Estimates, from a fitted model

Columns: ML-estimated band gap [electron-volts]; ML-estimated shear modulus [GPa]
Mg2Ta2O7 4.4 79
sodium zinc oxide (Na0.11Zn0.89O) 3.2 38
K3Na7Mn4Br6Cl12 4.4 9
Cr(SbS2)2 1.0 22
BaIn2Ge4Ir4 0.23 62
PrB(SbO4)2 3.4 51
KIn3P2S10 2.9 14
CsSn0.08Ge0.92Br3 2.4 7.7
SrFe2As2S9 1.4 18
Sr2Ni0.8Zn0.2WO6 3.2 66
potassium gallium indium telluride (KGa0.03In0.97Te2) 1.7 12
niobium europium sulfide (Nb4Eu3S9) 0.8 50
Cu0.5GePb1.75O0.8S3.2 1.6 20
Zn3Ga2S6 3.3 28
K2TiTeS6 1.7 14
europium rhenium oxide (Eu3ReO8) 2.3 59
Rb3Bi1.03Sb0.97Br9 2.3 7.1
scandium sulfide (ScS2) 1.8 38
LiNb2PS10 1.7 13
orthorhombic sodium gallium bromide (NaGaBr4) (P2_12_12_1, #19) 4.6 5.4
tetragonal strontium iridium indium silicide (SrIr4In2Si4) (I-42m, #121) 0.31 73
AgAlGeS4 3.1 20
SrEu9Si6Ag6Se25 2.2 19
TeGe3Se8 1.7 11
Cr2Sn6Bi3Se6I15 1.1 9
magnesium calcium oxide (Mg0.8Ca0.2O) 7.1 110
MgAu2C4N4 3.5 12
SnO0.15S2.85 2.1 16
tetragonal lanthanum vanadium bismuth oxide (LaV2BiO8) (I4_1/amd, #141) 2.6 34
Na0.5Co0.4Al0.6O2 1.8 43
Li4.37Ga0.6319In0.2581Sn0.24Se4 2.6 17
Sc2ZnSe1.96O2.04 2.0 41